According to ML-HSE06 with spin–orbit coupling, monoclinic Cd₂Sn₂SbP₃ [C2, monoclinic] has a hole mass of 0.319 m_e.
At the ML-HSE06 with spin–orbit coupling level, In₀.₃₁₂₅Al₀.₆₈₇₅As₀.₈₇₅Sb₀.₁₂₅/HgCdSe (Hg fraction 0.1875), (001) orientation, at the in-plane lattice constant of InP (remark: this method failed a lab check) shows an electron barrier from the first layer into the second of -1.06 eV.
According to ML-r2SCAN, a (101̄0)-oriented surface of hexagonal Al₃Ga₁₀Mo₃ [P6₃mc, hexagonal] has a surface energy of 1.25 J/m2.
At the ML-DD-RSH-CAM level, N at the O position in orthorhombic Sr₂Al₂O₅ [Ima2, orthorhombic] (remark: further charges may be stable) shows a transition level above valence band (0/-1) of 3.23 eV.
At the ML-HSE06 level, the (010) surface of Li2VF6 [P-1] (from the bulk band edges) shows an ionization potential of 8.95 eV.
At the ML-r2SCAN level, the (11-23) surface of Ba3PdSn2O9 [P-3m1] shows an ionization potential of 5.09 eV.
According to ML-r2SCAN, orthorhombic NiPd₅Ge₃ [Amm2, orthorhombic] has a shear modulus of 42.8 GPa.
According to ML-r2SCAN, nickel-titanium-boron glass (73 at.% Ni, 12 at.% Ti and 15 at.% B) (remark: a learned potential made the glass) has a formation energy of -0.20 eV/atom.
According to ML-r²SCAN with HSE06's shift, amorphous B₂₅.₁Si₁₀.₁Ge₂.₃O₆₂.₅ (remark: a learned potential made the glass; this method failed a lab check) has a predicted Tauc gap of 7.08 eV.
According to ML-r2SCAN, tetragonal PrOs₄B₄ [P4₂/n, tetragonal] has a bulk modulus of 274 GPa.
At the ML-r2SCAN level, orthorhombic BaCd₂ThAl₃Ge₂ [Amm2, orthorhombic] shows a bulk modulus of 63 GPa.
According to ML-DD-r²SCANH with spin-orbit coupling, Na3Sc4AgO8 [P21] has a predicted band gap of 5.10 eV.
At the ML-r²SCAN+rVV10 level, NbRh₃(111) deposited on LaCu₂(0001) (remark: this method failed a lab check) shows a work of separation of 3.75 J/m².
According to ML-r²SCAN with HSE06's shift, amorphous indium-silicon-selenium (16 at.% In, 31 at.% Si and 53 at.% Se) (remark: a learned potential made the glass; this method failed a lab check) has a predicted Tauc gap of 1.53 eV.
According to ML-r²SCAN+rVV10 with HSE06 band edges, the Ba₃As₂O₈(011̄5)/cubic C(111) interface, lattice match 2 has a valence offset (film less substrate) of -1.65 eV.
At the ML-r2SCAN level, orthorhombic Ag₃MoRu [Cmcm, orthorhombic] shows a shear modulus of 46.4 GPa.
According to ML-r²SCAN+rVV10, monolayer α-In₂Se₃ (octahedral In down) contacted by Td-WTe₂ has a unrelaxed work of separation of 0.27 J/m².
At the ML-r2SCAN level, monoclinic KCr₂Se₅ [C2/m, monoclinic] shows a bulk modulus of 26.8 GPa.
According to ML-r2SCAN, a (100)-oriented surface of monoclinic PdGe₁₅O₃₂ [C2, monoclinic] has a surface energy of 1.37 J/m2.
According to ML-r²SCAN+U, a neutral O vacancy in monoclinic BaPbCr₂O₅ [P2, monoclinic] (O-rich) has a formation energy of 4.58 eV.
According to ML-r²SCAN+rVV10, a (010)-oriented surface of orthorhombic TiS (titanium monosulfide) [Pnma, orthorhombic] has a surface energy of 1.61 J/m2.
According to ML-r²SCAN+rVV10 with HSE06 band edges, the BaTe(100)/SrCO₃(101) interface has a valence offset (film less substrate) of 3.02 eV.
At the ML-r2SCAN level, monoclinic NaLaScSbO₆ [Pc, monoclinic] shows a bulk modulus of 152 GPa.
At the ML-r²SCAN+rVV10 level, amorphous Hf47Zr35Si18 oxide (remark: a learned potential made the glass) shows a formation energy of -3.56 eV/atom.